Estimates for ideal, clean interfaces

## Ga$_2$AsP(112) [zincblende (110)] deposited on Ga$_2$Se$_3$(010)
surrogate r2SCAN+rVV10 results
work of separation: 1.3 J/m²

## V(110)/LaInO$_3$(010) (orthorhombic perovskite structure) interface
surrogate r2SCAN+rVV10 results
remark: this method failed a lab check: a work of adhesion's change between two substrates
work of separation: 3.9 J/m²